rhombohedral V2O5 in R3 by ML-r2SCAN and HSE06 => optical dielectric constant 4.5